PbHf0.75Ge0.25O3/BaSnO3 on LaScO3(001)
functional: an ML model of a dielectric-dependent hybrid with spin–orbit coupling
remark: this method failed a lab check
VBO (PbHf<sub>0.75</sub>Ge<sub>0.25</sub>O<sub>3</sub> relative to BaSnO<sub>3</sub>): 1.31 eV